Provenance: each value below was estimated by a machine-learned model emulating the named method, and none was calculated or measured. Some random noise has been added.

The short answer is that the surrogate HSE06 defect-pair binding energy (all species neutral, positive for attraction) for an extra Al atom between lattice sites and an interstitial Nb atom side by side in Si (Fd-3m) is 1.06 eV.
Here the pair binding energy for the 1NN complex of the C_Ge substitutional defect with substitutional Ti on the Ge site in germanium (remark: all defects neutral) is given by surrogate HSE06 as about 1.71 eV.
The neutral-state binding energy obtained with surrogate HSE06 for a pair of adjacent defects in Ge (Fd-3m) comprising Ni on a host lattice site and interstitial Na is 0.91 eV.
Evaluating the binding energy (cost of moving the two defects far apart, all species neutral) for O at a site normally held by Si and the Au_Si substitutional defect on neighbouring sites in SiGe, ordered as zinc blende (the real alloy is random) with surrogate HSE06 gives 1.1 eV.
At the surrogate HSE06 level, the pairwise binding energy for a vacant Si site and Na substituting for Si on neighbouring sites in SiGe, ordered as zinc blende (the real alloy is random) (remark: all defects neutral) is about 2.40 eV.
For the nearest-neighbour pair of one Ni atom in place of a host Si atom and interstitial O in SiGe (F-43m) (remark: all defects neutral), the defect-pair binding energy expected from surrogate HSE06 is 0.42 eV.
Note on a cluster of four Sb substituted next to a vacancy in Ge (Fd-3m) after capturing interstitial Na: trapping energy (energy released when the neutral cluster binds one more neutral interstitial) with surrogate HSE06 is 0.90 eV.
The predicted association energy (energy released on pairing, with all species neutral) for SiGe (F-43m) containing Li occupying one Ge site and Co on the Ge sublattice as nearest neighbours, using surrogate HSE06, is about 1.1 eV.
Estimated full dissociation energy (cost of separating the cluster into a vacancy and individual dopants, all neutral) for a vacancy with one In and two Sn on neighbouring lattice sites in germanium (surrogate HSE06): 2.1 eV.
The neutral binding energy (referenced to the two isolated neutral defects, positive if pairing is favoured) that surrogate HSE06 assigns to one Be atom in place of a host Ge atom in the first coordination shell of Ba occupying one Ge site in SiGe is 0.9 eV.
Note that the surrogate HSE06 binding energy (energy released when two neutral defects form a neutral pair) for substitutional Y and interstitial Zn side by side in Si is about 2.6 eV.
Method: surrogate HSE06; property: total complex binding energy (summed formation energies of the neutral constituents minus that of the neutral cluster); structure: a single Sb3MgV defect in silicon; value: 6.9 eV.
The pair binding energy (neutral charge states, negative if unbound) obtained with surrogate HSE06 for a complex of one Cr atom in place of a host Ge atom and an interstitial Cu atom at nearest-neighbour separation in SiGe, ordered as zinc blende (the real alloy is random) is about 2.3 eV.
The surrogate HSE06 result for the stepwise interstitial binding energy of a vacant site bordered by one Te in substitutional positions in germanium after capturing one Ru atom in an interstitial position (remark: all defects neutral) is 3.0 eV.
Based on surrogate HSE06, the binding energy for a complex of a substitutional Cu atom and one Ba atom in place of a host Ge atom at nearest-neighbour separation in germanium (remark: all defects neutral) is estimated at 1.5 eV.
Entry for a cluster of four Ge substituted next to a vacancy in silicon: surrogate HSE06 total association energy (energy released when the vacancy and all dopants come together, all species neutral) = about 1.9 eV.
